A fitted model's guesses for known or invented materials.

With ML-r²SCAN, we obtain for NbPtScO₆ (P4₂nm, tetragonal) a m_e* along c of 0.93 m₀.
With ML-r2SCAN+U, we obtain for Ni₂NaH₃S₂O₁₀ (I222, orthorhombic) a m_e* along c of 23.6 m₀.
Calculations on PdMnMgO₄ (Imma, orthorhombic) with ML-r2SCAN+U yield a m_e* along c of 1.06 m₀.
Calculations on SnCsAgCl₆ (P3̄1c, trigonal) with ML-r2SCAN+rVV10 yield a m_e* along c of 1.88 m₀.
With ML-r2SCAN+rVV10, we obtain for AlKCs₂As₂ (Ibam, orthorhombic) a m_e* along c of 0.228 m₀.
Calculations on Ba2CdBiP (P21/m) with ML-r2SCAN+rVV10 yield a m_e* along c of 0.59 m₀.
Calculations on AlBN₂ (R3̄c, rhombohedral) with ML-r²SCAN yield a m_e* along c of 0.59 m₀.
Calculations on BaEuInRhF11 (R-3) with ML-r²SCAN yield a m_e* along c of 28.2 m₀.